A machine-learned model estimated all of the following values to approximate the stated functional; they are not calculations or measurements. Some random noise has been added.

The defect-defect binding energy that ML-HSE06 assigns to the 1NN complex of Cu at an interstitial site with vanadium occupying one Si site in SiGe, ordered as zinc blende (the real alloy is random) (remark: all defects neutral) is 1.4 eV.
We report the ML-HSE06 interstitial trapping energy (energy before capture minus energy after, neutral charge states throughout) for the S4V cluster in Ge (Fd-3m) after capturing one Ti atom in an interstitial position as 2.25 eV.
Turning to an extra Na atom between lattice sites and substitutional Sr on the Ge site in adjacent positions in the Ge lattice, the ML-HSE06 pairing energy (isolated neutral defects minus neutral pair, positive if bound) amounts to 1.86 eV.
The ML-HSE06 result for the binding energy (separated minus paired, all defects neutral) of substitutional Pt on the Si site immediately neighbouring an extra Hf atom between lattice sites in SiGe, ordered as zinc blende (the real alloy is random) is 2.05 eV.
For the binding energy (cost of moving the two defects far apart, all species neutral) for a complex of Co at an interstitial site and one H atom in an interstitial position at nearest-neighbour separation in Si, the ML-HSE06 value is about 2.0 eV.
The ML-HSE06 interstitial detachment energy (cost of moving the added interstitial far from the cluster, all species neutral) for a complex of one vacancy and four B on adjoining lattice sites in germanium after capturing the F interstitial is 3.25 eV.
The ML-HSE06 number for the total neutral-cluster binding energy of a monovacancy with two C and one Se substituted in its first shell in germanium is about 2.6 eV.
The short answer is that the ML-HSE06 defect-defect binding energy for the nearest-neighbour configuration of Ti on a host lattice site and an interstitial Al atom in germanium (remark: all defects neutral) is 1.53 eV.
Note on interstitial Cu adjacent to one Nb atom in place of a host Si atom in SiGe: defect binding energy (pair and separate parts all uncharged, positive means bound) with ML-HSE06 is 2.5 eV.
For Ba at a site normally held by Ge paired with substitutional Ca on the Si site at nearest-neighbour distance in SiGe (remark: all defects neutral), the ML-HSE06 binding energy is 2.4 eV.
The pairwise binding energy for a defect pair in germanium with substitutional Ni on the Ge site next to S substituting for Ge (remark: all defects neutral), according to ML-HSE06, is about 1.7 eV.
With the ML-HSE06 functional, the interstitial trapping energy for Ge containing the Cl_i defect attached to a vacancy decorated with two Ga on adjacent substitutional sites (remark: all defects neutral) works out to about 4.18 eV.
ML-HSE06 puts the interstitial-to-cluster binding energy for the Co interstitial held at the dopant-decorated vacancy P3V in Si (Fd-3m) (remark: all defects neutral) at 3.0 eV.
With exchange and correlation described by ML-HSE06, the neutral-pair binding energy for the Ag_Ge substitutional defect in the first coordination shell of the Ta_i defect in SiGe is about 2.0 eV.
According to ML-HSE06, the defect-defect binding energy for an interstitial N atom paired with Zr substituting for Si at nearest-neighbour distance in SiGe, ordered as zinc blende (the real alloy is random) (remark: all defects neutral) equals 2.2 eV.
At the ML-HSE06 level, the binding energy (cost of moving the two defects far apart, all species neutral) for the Y-on-Ge substitution directly beside the Co_i defect in germanium is 1.52 eV.
